# Output of a DFT surrogate for possibly hypothetical materials (not first-principles results)

Formula & Space group & System & Theory & Remark & Result \\
\hline
ZrOSe & P21/m & neutral Zr vacancy, Zr-rich & ML-r2SCAN+rVV10 & - & formation energy 9.46 eV \\
Th₃TaN₂ & P2₁/m & (101̄) surface & ML-DFT (r2SCAN) & - & surface energy 1.24 J/m^2 \\
Ni alloyed with S (T = 800 K) & - & - & ML-DFT (r2SCAN) & - & ΔG_seg (bulk → GB) -1.20 eV \\
PdCu₂Li₃ & P6/mmm & - & ML-DFT (r2SCAN) & - & unscreened plasma frequency 6.33 eV \\
LaGaO₃/CaSnO₃ heterojunction on PbSnO₃(001) & - & - & an ML model of a dielectric-dependent hybrid with spin–orbit coupling & this method failed a lab check & conduction band offset E_c(CaSnO₃) − E_c(LaGaO₃) -1.47 eV \\
Cd₀.₈₁₂₅Zn₀.₁₈₇₅Se/Ga₀.₅₆₂₅In₀.₄₃₇₅As heterojunction on GaSb(001) & - & - & ML-HSE06 with spin–orbit coupling & this method failed a lab check & conduction band offset E_c(In₀.₄₃₇₅Ga₀.₅₆₂₅As) − E_c(Zn₀.₁₈₇₅Cd₀.₈₁₂₅Se) -0.27 eV \\
orthorhombic YGe₃ (010)/cubic Na₂S (111) & - & - & ML-r2SCAN+rVV10 & this method failed a lab check & interfacial work of separation 0.67 J/m^2 \\
Ru (0001) bonded to GaN (112̄0) (wurtzite structure) & - & - & ML-r2SCAN+rVV10 with HSE06 band edges & - & Schottky barrier to the conduction band 1.34 eV \\